Estimates, from a fitted model

For each compound: ML-estimated bandgap [eV]; ML-estimated total thermal conductivity [W m⁻¹ K⁻¹]; ML-estimated modulus of compression [GPa]
Si$_{0.53}$N$_{0.47}$ | 3.98, 90, 116
Pb$_{0.9}$Sr$_{0.1}$Se | 0.43, 1.0, 51
Cs$_{1.98}$Na$_{0.02}$Cd$_{3}$Te$_{4}$ | 2.44, 0.46, 18.6
In$_{0.11}$PGa$_{0.89}$ | 2.24, 23, 83
K3Y0.97Ce0.03P2O8 | 7.61, 1.9, 55
SiC$_{0.95}$N$_{0.05}$ | 2.66, 110, 209
Nd$_{0.92}$La$_{0.08}$CrSeO$_{6}$ | 2.96, 3.5, 136
Fe$_{1.88}$Sb$_{0.12}$Te$_{3}$ | 0.22, 1.6, 48.2